Surrogate-model predictions

ML-estimated r²SCAN+rVV10 predicts that cubic Cs2PbCl6(100) with a cubic CsPbF3(100) overlayer has a W_sep of 0.3 J/m².
ML-estimated r²SCAN+rVV10 predicts that P63/mmc Tl(0001) on Pm-3m KMnF3(100) (remark: this method failed a lab check: work of separation) has a W_sep of 0.5 J/m².
ML-estimated r²SCAN+rVV10 gives cubic Mo3Si(100) with a rhombohedral PdCoO2(01-15) overlayer a W_sep of 4.1 J/m².
ML-estimated r²SCAN+rVV10 predicts that tetragonal FePt(101) with a β-Ta2N(10-10) overlayer has a W_sep of 4.1 J/m².
ML-estimated r²SCAN+rVV10 gives cubic YH2(111) with a trigonal TiSe2(0001) overlayer a W_sep of 2.1 J/m².
ML-estimated r²SCAN+rVV10 gives fcc Ag(111) with a body-centered tetragonal In(110) overlayer a W_sep of 1.6 J/m².
ML-estimated r²SCAN+rVV10 gives Pbcn FeAl3Si2(110) on P63/mmc Na3P(0001) (remark: this method failed a lab check: work of separation) a W_sep of 1.1 J/m².
ML-estimated r²SCAN+rVV10 gives tetragonal CoGa3(001) with a fcc Au(100) overlayer a W_sep of 2.7 J/m².
ML-estimated r²SCAN+rVV10 predicts that hexagonal SrP(10-10) with a cubic SrF2(110) overlayer has a W_sep of 0.8 J/m².
ML-estimated r²SCAN+rVV10 gives TiSi2(001) (Cmcm) with an orthorhombic SrSn(010) overlayer a W_sep of 1 J/m².
ML-estimated r²SCAN+rVV10 predicts that C2/m TaAs2(20-1) on P63/mmc PtSn(10-10) has a W_sep of 1.5 J/m².
ML-estimated r²SCAN+rVV10 predicts that tetragonal TiAl(001) with an AuCu3-type TmIn3(100) overlayer has a W_sep of 3.4 J/m².
ML-estimated r²SCAN+rVV10 gives PbFCl-type NdSF(001) with a fcc Ag(100) overlayer (remark: this method failed a lab check: work of separation) a W_sep of 1 J/m².
ML-estimated r²SCAN+rVV10 predicts that Fm-3m Co2FeAl(110) on P4/nmm PrOCl(001) (remark: this method failed a lab check: work of separation) has a W_sep of 0.5 J/m².
ML-estimated r²SCAN+rVV10 predicts that delafossite PtCoO2(01-12) with a tetragonal TiH2(101) overlayer has a W_sep of 2.8 J/m².
ML-estimated r²SCAN+rVV10 predicts that monoclinic TaAs2(10-1) with a tetragonal Ta3B2(110) overlayer has a W_sep of 4 J/m².
ML-estimated r²SCAN+rVV10 gives I4/mcm Ta5Ge3(101) on P42/mnm MoO2(101) a W_sep of 3.3 J/m².
ML-estimated r²SCAN+rVV10 predicts that monoclinic Nb6C5(11-1) with a cubic TiRu(100) overlayer has a W_sep of 4.4 J/m².
ML-estimated r²SCAN+rVV10 predicts that tetragonal Ti5Se4(110) with a cubic Co2MnSi(111) overlayer has a W_sep of 2.3 J/m².
ML-estimated r²SCAN+rVV10 predicts that Im-3m Fe(110) on P-3m1 Ho2O2Se(01-11) (remark: this method failed a lab check: work of separation) has a W_sep of 1.8 J/m².
ML-estimated r²SCAN+rVV10 gives Ta2C(01−12) (anti-CdI2 structure) covered by CoAl(110) (remark: this method has passed no lab check, and failed one on pairs that react) a W_sep of 3.6 J/m².
ML-estimated r²SCAN+rVV10 predicts that tetragonal LaOF(101) with a cubic YSe(100) overlayer (remark: this method failed a lab check: work of separation) has a W_sep of 0.9 J/m².
ML-estimated r²SCAN+rVV10 gives Im-3m Cr(111) on P63/mmc Cr2AlC(0001) a W_sep of 4.6 J/m².
ML-estimated r²SCAN+rVV10 gives fcc Cu(110) with a fcc Pt(110) overlayer a W_sep of 4 J/m².
ML-estimated r²SCAN+rVV10 gives P63/mmc SrAgP(10-12) on Fm-3m PbS(111) a W_sep of 0.8 J/m².
ML-estimated r²SCAN+rVV10 predicts that bcc V(110) with a monoclinic TaS3(10-1) overlayer has a W_sep of 3.1 J/m².
ML-estimated r²SCAN+rVV10 predicts that Pnnm CuSe2(101) on R-3m Ca2PI(10-14) (remark: this method failed a lab check: work of separation) has a W_sep of 0.8 J/m².
ML-estimated r²SCAN+rVV10 gives antifluorite Mg2Si(110) with a cubic Si(110) overlayer a W_sep of 2 J/m².
ML-estimated r²SCAN+rVV10 gives Pnma PtSi(100) on P42/mnm Ti2N(110) a W_sep of 4.6 J/m².
ML-estimated r²SCAN+rVV10 predicts that Fm-3m ZrO2(110) on P4/nmm LaOF(100) has a W_sep of 1.4 J/m².
ML-estimated r²SCAN+rVV10 predicts that P-6m2 WN(10-10) on R-3c ZnCO3(10-14) (remark: this method failed a lab check: work of separation) has a W_sep of 0.4 J/m².
ML-estimated r²SCAN+rVV10 predicts that cubic Pd3Sn(100) with a fcc Cu(100) overlayer has a W_sep of 3.6 J/m².